Estimates, from a fitted model

Table. ML-estimated Debye characteristic temperature [K].
Rh6Nb6N | 356
gadolinium disulfide | 306
TlPPd5 | 266
V0.87Nb0.13 | 353
HfNbTaP3 | 437
AlPtSi | 313
ZnBSeO | 253
GeW (Pnma, orthorhombic) | 382